Surrogate-model predictions

ML-estimated r2SCAN run on SiC, +3 state of Ta atom at an interstitial site, 3C finished: migration barrier = 2.08 eV
ML-r2SCAN run on TiO2, Se_O with a neighbouring V_O with charge +2, anatase finished: migration barrier = 2.2 eV